The (010) surface of MgAlSbTe [Pca21] was studied in ML-r²SCAN+rVV10, where its ionization potential equals 5.25 eV.

Within ML-r2SCAN, Rb₃TaNb₂(BO₃)₆(0001) [P-1] is found to have an ionization potential of 5.33 eV.

Within ML-HSE06 + spin-orbit coupling, MgS0.3125Te0.6875/Hg0.25Cd0.3125Mg0.4375Se on Zn0.375Cd0.625Se(001) (remark: this method failed a lab check) is found to have a conduction band offset of the second layer with respect to the first layer of -1.34 eV.

Within ML-r²SCAN+rVV10, Os(0001) in contact with B₂O₃(01−11) (trigonal boria type) (remark: this method failed a lab check) is found to have a separation work of 0.54 J/m^2.

Within ML-r2SCAN, the InAlAs₂(001)–Ti₃Pt₅ interface is found to have an areal energy density of the interface of 0.91 J/m^2.

amorphous (ZrO₂)₀.₄₃(TiO₂)₀.₂₅(SiO₂)₀.₁₆(HfO₂)₀.₁₆ was studied in ML-r²SCAN with HSE06's shift (remark: a learned potential made the glass; this method failed a lab check), where its estimated E_Tauc equals 4.44 eV.

Within ML-G0W0 with spin-orbit coupling, BaAs₂P [C2] is found to have an estimated energy gap of 1.10 eV.

Ba₂Sr₉CaSb₄Br₁₂ [Pmmm] was studied in ML-HSE06, where its formation energy from the elements equals -1.97 eV atom⁻¹.

amorphous As₅₂Te₂₃Se₂₅ was studied in ML-r²SCAN+rVV10 (remark: a learned potential made the glass), where its elastic modulus equals 18.2 GPa.

A neutral Cu vacancy in Sr3Rh7Cu2 [R-3m] (Cu-rich) was studied in ML-r2SCAN, where its formation energy equals 1.04 eV.

Be₇In₃N₂(0 1 0) [Cmmm] was studied in an ML model of the study of adsorption in HSE06+D4 (starting from r²SCAN's structures), where its energy change on hydrogen adsorption using the HSE06 hybrid functional with Grimme's D4 dispersion equals -0.06 eV.

Within ML-r²SCAN+rVV10, Pu₂NpTlBr₁₂ [R-3] is found to have an effective mass (holes) of 12.2 m_e.